Estimates, from a fitted model

ML-estimated high-frequency dielectric constant:
Rb3TiMnCl9 = 3.2
Dy2Ge2Te7 [Fd-3m] = 12
TlGdS2 = 7.1
SrTb2As2S7 = 6.5
NiGe2I8Cl2 = 5.2
Ca9Ce2In6As14 = 11
Ba0.9OZn0.1 = 3.9
K3Zr2Sb5S18 = 6.2